Rough figures, taken from calculations and perturbed at random

At the approximate HSE06 level, the O vacancy beside Cl on the O site in α-Al2O3 (space group R-3c) shows a binding energy of the complex formed via Cl_O(+1) + v_O(0) → Cl_O–v_O(+1) of 0.28 eV.
According to approximate HSE06, substitutional Be on the Ga site in the first coordination shell of a vacancy on the Ga sublattice in zinc-blende GaSb (remark: Be_Ga–v_Ga(-1) may not be converged) has a charge-conserving binding energy for Be_Ga(-1) + v_Ga(-1) + h⁺ → Be_Ga–v_Ga(-1) of -0.25 eV.
According to approximate HSE06, Zn on In's site next to a vacancy of P in zinc-blende InP has a binding energy (positive if they attract) (between neutral defects) of 1.74 eV.
At the approximate HSE06 level, Si on Hf's site next to Sr on Hf's site in ferroelectric orthorhombic HfO2 (remark: some electrons of Si_Hf–Sr_Hf(-4) may be the host's own) shows a Fermi-level-dependent binding energy at the conduction band's bottom of -0.24 eV.
At the approximate HSE06 level, the F_O-V_O complex in bixbyite In2O3 (space group Ia-3) shows a fixed-charge binding energy (q = +1) of -0.11 eV.
According to approximate HSE06, N substituting for Te directly beside the P_Te substitutional defect in zinc-blende ZnTe has an energy released by the reaction N_Te(-1) + P_Te(-1) → N_Te–P_Te(-2) of -0.23 eV.
According to approximate HSE06, the F_O-La_Hf complex in hafnon, HfSiO4 has a binding energy in the neutral charge state of 6.64 eV.
According to approximate HSE06, a nearest-neighbor pair of substitutional La on the Sr sublattice and a F_O substitution in antiferrodistortive SrTiO3 (remark: sensitive to the host's soft mode; the perfect host can distort, which the reference lacks) has a binding energy (positive if they attract) (between neutral defects) of -0.12 eV.
At the approximate HSE06 level, aluminum on the germanium site next to aluminum on the germanium site in hexagonal GeO2 (remark: the host may rearrange around Al_Ge–Al_Ge(+1); a lower state of Al_Ge–Al_Ge(+1) may be missing) shows a binding energy with the Fermi level at the host's own trapped hole's level of 1.09 eV.
At the approximate HSE06 level, substitutional Zr on the Y site and Zr on the Y sublattice side by side in bixbyite Y2O3 shows a binding energy in the neutral charge state of 0.54 eV.
According to approximate HSE06, an Ag atom occupying a Zn site next to Na on the Zn site in wurtzite ZnO (remark: a level of Na_Zn may be missing) has a fixed-charge binding energy (q = 0) of 0.17 eV.
At the approximate HSE06 level, a complex of an Al_Si substitution and a B_Si substitution in 3C-SiC (space group F-43m) (remark: Al_Si(0) may not be converged) shows a binding energy (positive if they attract) (Al_Si(0) + B_Si(0) → Al_Si–B_Si(0)) of 0.65 eV.
According to approximate HSE06, an interstitial H atom next to substitutional Cd on the Ga site in zinc-blende GaP has a reaction energy gain for Cd_Ga(-1) + H_i(-1) → Cd_Ga–H_i(-2) of -0.66 eV.
At the approximate HSE06 level, a nearest-neighbor pair of Te in place of one As atom and Si on the Ga site in CuAu-I ordered InGaAs2 (an ordered alloy) shows a binding energy evaluated at the valence band's top of -0.97 eV.
According to approximate HSE06, substitutional Zr on the Sc sublattice paired with a Zr atom occupying a Sc site in bixbyite Sc2O3 has a binding energy of the pair in charge state -1 of 0.25 eV.
At the approximate HSE06 level, a nearest-neighbor pair of Zn on the Al site and substitutional Hf on the Al sublattice in wurtzite AlN (space group P63mc) shows a binding energy (attraction positive) for Hf_Al(+1) + Zn_Al(0) → Hf_Al–Zn_Al(+1) of -0.23 eV.
According to approximate HSE06, the C_B-Si_B pair in bulk hexagonal BN has a binding energy for C_B(+1) + Si_B(0) → C_B–Si_B(+1) of -0.31 eV.
According to approximate HSE06, the first-neighbour pair formed by the C-on-O substitution and a single N atom replacing O in monoclinic ZrO2 (remark: C_O–N_O(+7) may not be converged; C_O(+6) may not be converged; a level of C_O–N_O may be missing) has a binding energy (positive if they attract) (Fermi level at the host's own trapped hole's level) of -4.63 eV.
At the approximate HSE06 level, the Mg_Zn-Sn_Ga complex in InGaZnO4 (space group P2/m) (an ordered alloy) shows a reaction energy gain for Mg_Zn(0) + Sn_Ga(+1) → Mg_Zn–Sn_Ga(+1) of -0.3 eV.
According to approximate HSE06, Cd on Ga's site next to F on N's site in wurtzite GaN (space group P63mc) has a binding energy for all-neutral constituents of 3.44 eV.
At the approximate HSE06 level, a single Li atom replacing Ga adjacent to one N atom in place of a host O atom in β-Ga2O3 (space group C2/m) shows a binding energy in the neutral charge state of 1.9 eV.
According to approximate HSE06, a complex of W at a site normally held by Hf and the O interstitial at nearest-neighbour separation in HfZrO4 (space group Pc) (an ordered alloy) has a complex binding energy for total charge -1 of 0.36 eV.
According to approximate HSE06, a vacant S site paired with the Cl_S substitutional defect at nearest-neighbour distance in 2H-WS2 (space group P63/mmc) has an energy lowering upon pairing, Cl_S(+1) + v_S(0) → Cl_S–v_S(+1) of 0.44 eV.
According to approximate HSE06, a vacant O site beside an O vacancy in hexagonal La2O3 (space group P-3m1) has a pair binding energy (v_O(-2) + v_O(-2) → v_O–v_O(-4)) of 0.25 eV.
According to approximate HSE06, a nearest-neighbor pair of tin replacing a silicon atom and carbon at an oxygen site in α-quartz SiO2 (remark: C_O–Sn_Si(-2) has rearranged away from the named sites) has a complex binding energy with E_F at the conduction band's bottom of -0.39 eV.
According to approximate HSE06, a complex of Al at a Si site and a Zn atom occupying a Si site in diamond cubic Si has a binding energy with the Fermi level at mid-gap of 0.87 eV.
According to approximate HSE06, a complex of a Mg_C substitution and a P atom occupying a C site in diamond (C) has a binding energy of the complex formed via Mg_C(-1) + P_C(+1) → Mg_C–P_C(0) of 1.7 eV.